# Learned estimates of DFT results for real and hypothetical materials (not simulated directly)

| Crystal | Symmetry | Theory | Remark | Result |
|---|---|---|---|---|
| Er5Si3 on a ZnO(000-1) substrate | - | ML-r²SCAN | - | interfacial energy -5.13 J/m^2 |
| Al1 In1 Se3(21-30) slab | No. 194 | ML-r²SCAN | - | surface formation energy 0.24 J/m^2 |
| amorphous S0.79Te0.14In0.07 | - | ML-r2SCAN with HSE06's shift | a learned potential made the glass; this method failed a lab check | estimated optical band gap E_g from the Tauc plot 1.35 eV |
| amorphous Sb0.61Te0.23Ge0.16 | - | ML-r²SCAN | a learned potential made the glass | static relative permittivity 41.7 |